Machine-learning estimates, not calculations

quartz-type GeO2, Sc_Ge-Ti_Ge pair
functional: ML-predicted HSE06
E_B (neutral): 0.38 eV

sphalerite ZnSe, Te-on-Se substitution and the Se monovacancy side by side
functional: ML-predicted HSE06
complex binding energy with E_F at mid-gap: 0.18 eV

zinc-blende GaSb [F-43m], 1NN complex of a vacancy left by a missing Sb atom with a single O interstitial
functional: surrogate HSE06
binding energy for all-neutral constituents: 1.38 eV

fluorite CaF2, In-on-Ca substitution directly beside the Hf-on-Ca substitution
functional: ML-estimated HSE06
energy gain upon Hf_Ca(+2) + In_Ca(+1) → Hf_Ca–In_Ca(+3): -0.54 eV

α-Al2O3, 1NN complex of interstitial Co with Cl occupying one O site
functional: ML-HSE06
defect-pair binding energy for Cl_O(+1) + Co_i(-1) + e⁻ → Cl_O–Co_i(-1): 1.35 eV

α-GaN, Sc_Ga-Fe_i complex
functional: surrogate HSE06
remark: shallow levels aren't counted
+1/0 level relative to the VBM: 2.59 eV

zircon-type HfSiO4, nearest-neighbor pair of a Cl atom at an interstitial site and a N_O substitution
functional: ML-estimated HSE06
binding energy (positive if they attract) (between neutral defects): 2.64 eV

HfZrO4 [Pc], nearest-neighbor pair of a La atom occupying a Hf site and substitutional As on the Zr sublattice, an ordered alloy
functional: surrogate HSE06
remark: shallow levels aren't counted
transition level below conduction band (+2/+1): 5.05 eV